We used a machine-learned model to estimate what the named method would give for every value below; these are not calculations or measurements. Some random noise has been added.

The surrogate r2SCAN value of the energy of segregation (dopant at the optimal interface site minus dopant in the semiconductor) for Re on SiGe(001) with the W interstitial at the interface (remark: an idealized interface) is -3.0 eV.
Surrogate r2SCAN predicts the segregation energy (minimum dopant energy over interface sites minus its energy within the semiconductor) for the Rh/Si(111) heterointerface hosting a single N interstitial (remark: an idealized interface) to be about -1.85 eV.
The table lists the surrogate r2SCAN minimum segregation energy (interface minus semiconductor interior, at the most favourable site) for N at an interstitial site at the interface that Si(001) forms with V3Ge (remark: an idealized interface) as -2.4 eV.
For an interstitial Ta atom at the Ge(001) face beneath a layer of amorphous La2O3 (remark: an idealized interface; a learned potential made the glass), the best-site segregation energy (interface minus semiconductor interior) at the surrogate r2SCAN level of theory is -6.3 eV.
The surrogate r2SCAN data give the best-site segregation energy for the amorphous Al0.6Ti0.4O1.7/Si(001) heterointerface hosting a single Fe interstitial (remark: an idealized interface; a learned potential made the glass) as about 0.0 eV.
The surrogate r2SCAN value of the interface segregation energy (referenced to the dopant inside the semiconductor, negative if the best interface site attracts it) for an extra Au atom between lattice sites at the buried interface of EuSi2-covered Si(110) (remark: an idealized interface) is -3.6 eV.
In the surrogate r2SCAN description of the C_Si substitutional defect where Nb3Ge (A15) meets SiGe(110) (remark: an idealized interface), the segregation energy (negative when the best interface site is more stable than a site inside the semiconductor) is -1.92 eV.
We report the surrogate r2SCAN dopant segregation energy for Mn at an interstitial site at the boundary between Ge(001) and a film of CoSi (remark: an idealized interface) as -2.49 eV.
